This document contains no calculations or measurements, only machine-learned estimates of what each named method would give. Some random noise has been added.

Using surrogate HSE06, we find that the defect-defect binding energy for the nearest-neighbour pair of B on the In sublattice and the Fe-on-In substitution in InGaAs2 (P-4m2) (remark: all defects neutral) is -0.1 eV.
In the case of the nearest-neighbour configuration of an extra Mn atom between lattice sites and Te substituting for O in cuprite Cu2O (remark: all defects neutral), the pairwise binding energy from surrogate HSE06 is 0.5 eV.
The surrogate HSE06 result for the neutral-pair binding energy (positive when the pair is more stable than its separate neutral parts) of Ti at an interstitial site with Fe at an interstitial site as its nearest neighbour in θ-Al2O3 is 2.23 eV.
System: wurtzite GaN containing interstitial Fe and the Hf_i defect as nearest neighbours; functional: surrogate HSE06; pair binding strength (energy by which the neutral pair lies below its separate neutral constituents): 1.5 eV.
At the surrogate HSE06 level, the binding energy (energy released when two neutral defects form a neutral pair) for the V_O defect adjacent to a single vanadium interstitial in CeO2 (Fm-3m) is 1.7 eV.
If you need the pair binding energy for the Cl adatom paired with substitutional F on the S site at nearest-neighbour distance in monolayer MoS2 (remark: all defects neutral), surrogate HSE06 gives 1.7 eV.
In the case of the Zn vacancy and the Pt_i defect on neighbouring sites in zinc-blende ZnS, the pair dissociation energy (energy needed to split the neutral pair into isolated neutral defects) from surrogate HSE06 is about 5.1 eV.
Next is a single Sr atom replacing W paired with the Sr_W substitutional defect at nearest-neighbour distance in monolayer WS2, where surrogate HSE06 puts the binding energy (separated minus paired, all defects neutral) at about 0.69 eV.
As for GaP containing the Sc interstitial and a single La atom replacing Ga as nearest neighbours, the binding energy (separated minus paired, all defects neutral) with surrogate HSE06 comes out at about 1.3 eV.
In surrogate HSE06, the binding energy (cost of moving the two defects far apart, all species neutral) associated with the nearest-neighbour pair of Au at an interstitial site and substitutional Ge on the Ti site in tetragonal SrTiO3 is 0.3 eV.
The value we adopt for the surrogate HSE06 defect binding energy (pair and separate parts all uncharged, positive means bound) of Pt at an interstitial site and an extra H atom between lattice sites on neighbouring sites in β-Si3N4 is 2.0 eV.
Method: surrogate HSE06; property: pair dissociation energy (energy needed to split the neutral pair into isolated neutral defects); structure: monolayer WS2 containing Sb substituting for S and a single Cu adatom as nearest neighbours; value: 1.6 eV.
Using surrogate HSE06, we find that the neutral-state binding energy for a defect pair in monolayer MoS2 with an adsorbed Au atom next to substitutional Ta on the Mo site is about 0.87 eV.
